ML-r2SCAN+rVV10 predicts that Na3KOCl2 (space group Immm, orthorhombic) has a distance to the next valence band of 0.105 eV.

ML-r2SCAN+rVV10 predicts that C4H12O14As2Zn (space group P-1, triclinic) has a distance to the next valence band of 0.029 eV.

ML-r2SCAN+rVV10 predicts that ordered ZnSnAs0.5P1.5 (space group C2, monoclinic) has a distance to the next valence band of 0.007 eV.

ML-r2SCAN+rVV10 gives Mg4ZnSe5 (space group I-4) a distance to the next valence band of 0.000 eV.

ML-r2SCAN+rVV10 predicts that C20H36Zn6NiS2 (space group P-1, triclinic) has a distance to the next valence band of 0.311 eV.

ML-r2SCAN predicts that CaAl2SnO6 (space group C2/c, monoclinic) has a distance to the next valence band of 0.098 eV.

ML-r2SCAN+rVV10 gives Sr5PtAs2Te (space group P3, trigonal) a distance to the next valence band of 0.021 eV.

ML-r2SCAN+rVV10 predicts that Sn3Ge2As2Se10 (space group Cm, monoclinic) has a distance to the next valence band of 0.350 eV.

ML-r2SCAN+rVV10 gives CdGaAlTe3S (space group P1, triclinic) a distance to the next valence band of 0.078 eV.

ML-r2SCAN+rVV10 gives C19H14O2Se3 (space group P-1, triclinic) a distance to the next valence band of 0.078 eV.

ML-r2SCAN gives ZrH2Se (space group R3m, rhombohedral) a distance to the next valence band of 1.614 eV.

ML-r2SCAN+rVV10 gives C16H30N2O4 (space group C2, monoclinic) a distance to the next valence band of 0.040 eV.